These calculated values have been blurred a little, so none is exact.

For the complex binding energy (> 0 is attractive) for Zr_La^{-1} + O_i^{-2} → (Zr_La–O_i)^{-3} for Zr on La's site next to interstitial O in hexagonal La2O3 (P-3m1) (remark: the host may rearrange around Zr_La–O_i(-3)), the approximate r2SCAN meta-GGA value is 0.30 eV.
Estimated complex binding energy (> 0 is attractive) for Al_Y^{0} + Al_Y^{+1} → (Al_Y–Al_Y)^{+1} for Al on Y's site next to Al on Y's site in cubic Y2O3 (Ia-3) (approximate HSE06 hybrid DFT): 1.01 eV.
Within approximate r2SCAN meta-GGA, the complex binding energy (> 0 is attractive) for P_Si^{+1} + P_Si^{+1} → (P_Si–P_Si)^{+2} for the P–P complex (P_Si–P_Si) in 4H-SiC (P63mc) comes to about -0.27 eV.
Q: What is the approximate PBE0 complex binding energy (> 0 is attractive) for Ca_Al^{-1} + H_i^{-1} → (Ca_Al–H_i)^{-2} for Ca on Al's site next to interstitial H in α-Al2O3 (R-3c)? A: about 0.01 eV.
Next is the S–Zr complex (S_N–Zr_Al) in wurtzite AlN, where approximate HSE06 hybrid DFT puts the complex binding energy (> 0 is attractive) for S_N^{+1} + Zr_Al^{0} → (S_N–Zr_Al)^{+1} at about 0.40 eV.
Approximate r2SCAN meta-GGA complex binding energy (> 0 is attractive) for Hf_Y^{+1} + N_O^{+4} → (Hf_Y–N_O)^{+5} for Hf on Y's site next to N on O's site in cubic Y2O3 (Ia-3) (remark: Hf_Y–N_O(+5) may not be converged): about -0.79 eV.
For the complex binding energy (> 0 is attractive) for Ga_Hf^{-1} + V_O^{-2} → (Ga_Hf–V_O)^{-3} of the Ga–vacancy complex (Ga_Hf–V_O) in ordered Hf0.5Zr0.5O2 (Pc, an ordered alloy), approximate r2SCAN meta-GGA yields 1.2 eV.
In this work, the complex binding energy (> 0 is attractive) for n-type limit, EF = Ec for the Si–F complex (Si_Ga–F_i) in α-GaN (remark: F_i can rearrange into a lower defect) at the approximate HSE06 hybrid DFT level is 0.49 eV.
The table lists the approximate HSE06 hybrid DFT complex binding energy (> 0 is attractive) for C_O^{-2} + Y_Hf^{-1} → (C_O–Y_Hf)^{-3} for the C–Y complex (C_O–Y_Hf) in ordered Hf0.5Zr0.5O2 (Pc, an ordered alloy) as -0.77 eV.
Entry for the La–vacancy complex (La_Hf–V_O) in polar orthorhombic HfO2 (Pca21): approximate PBE0 complex binding energy (> 0 is attractive) for La_Hf^{-1} + V_O^{0} → (La_Hf–V_O)^{-1} = about 0.0 eV.
The table lists the approximate HSE06 hybrid DFT complex binding energy (> 0 is attractive) for S_N^{+1} + V_N^{+2} → (S_N–V_N)^{+3} for the S–vacancy complex (S_N–V_N) in wurtzite AlN (P63mc) as -0.96 eV.
